| Crystal | Symmetry | System | Functional | Remark | Result |
|---|---|---|---|---|---|
| SeIrF6 | R3m | - | ML-r²SCAN+rVV10 | - | E(next same-spin CB) − E(lowest CB) 0.7 eV |
| In4MgCa2Ba | I4/mmm | - | ML-r2SCAN meta-GGA | - | atomisation energy per atom 2.6 eV per atom |
| GaScCa2S5 | Cmc2_1 | - | ML-r2SCAN meta-GGA | - | lattice contribution to the permittivity ε_latt 10 |
| La2TeF4 | R-3m | evaluated at temperature T = 300 K | ML-r2SCAN meta-GGA | - | Λ_median of heat-carrying phonons 14 nm |
| ZnAu5Mg2 | Pbam | - | ML-r2SCAN meta-GGA | probably metallic, and in good metals electrons carry most of the heat | lower limit of lattice thermal conductivity 0.52 W/(m K) |
| Cu2Y2O5 | Pna2_1 | - | ML-r²SCAN shifted to the HSE06 gap | - | Δn(λ → ∞) 0.10 |
| TiAg2CaS4 | I222 | - | ML-r2SCAN meta-GGA | - | highest polar LO phonon frequency 433 cm^-1 |
| Ag2GdO2 | I4/mmm | - | ML-r2SCAN meta-GGA | - | d ln M/d ln V 0.0 |